Estimated by a model fitted to DFT

[ML-estimated HSE06] wurtzite aluminum nitride (No. 186), Na–Nb complex (Na_Al–Nb_Al) (remark: shallow levels aren't counted): (0/-) thermodynamic transition level above the valence band edge = 4 eV
[surrogate HSE06] alpha-quartz SiO2 (P3221), Sc on Si's site next to a vacancy of Si (remark: shallow levels aren't counted): (3-/5-) thermodynamic transition level above the valence band edge = 6.27 eV
[ML-HSE06] B4 zinc oxide, Ag–Nb complex (Ag_Zn–Nb_Zn) (remark: shallow levels aren't counted): (2+/+) thermodynamic transition level above the valence band edge = 1.93 eV
[ML-HSE06] monoclinic HfO2 (P21/c), Cu on Hf's site next to Te on O's site (remark: shallow levels aren't counted): (7+/5+) thermodynamic transition level above the valence band edge = 0.19 eV
[estimated HSE06] tetragonal STO (No. 140), Hf–Si complex (Hf_Sr–Si_Ti) (remark: shallow levels aren't counted): (+/0) thermodynamic transition level above the valence band edge = 3.38 eV
[ML-predicted HSE06] diamond-cubic Ge (Fd-3m), vacancy of Ge next to interstitial Cr (remark: shallow levels aren't counted): (-/2-) thermodynamic transition level above the valence band edge = 0.53 eV
[ML-estimated HSE06] monoclinic ZrO2 (P21/c), vacancy of O next to interstitial F (remark: shallow levels aren't counted): (0/-) thermodynamic transition level above the valence band edge = 4.38 eV
[estimated HSE06] h-boron nitride (No. 194), Ti–vacancy complex (Ti_B–v_N) (remark: shallow levels aren't counted): (2+/+) thermodynamic transition level above the valence band edge = 0.76 eV
[estimated HSE06] anatase TiO2 (I41/amd), Br on O's site next to F on O's site (remark: shallow levels aren't counted): (4+/2+) thermodynamic transition level above the valence band edge = 0.93 eV
[ML-estimated HSE06] α-aluminum oxide, C–Cu complex (C_i–Cu_i) (remark: shallow levels aren't counted): (3+/2+) thermodynamic transition level above the valence band edge = 2.3 eV
[ML-estimated HSE06] silicon-I, Co–Co complex (Co_i–Co_i) (remark: shallow levels aren't counted): (+/0) thermodynamic transition level above the valence band edge = 0.77 eV
[ML-predicted HSE06] 4H-silicon carbide, Mg–H complex (Mg_C–H_i) (remark: shallow levels aren't counted): (0/-) thermodynamic transition level above the valence band edge = 1.45 eV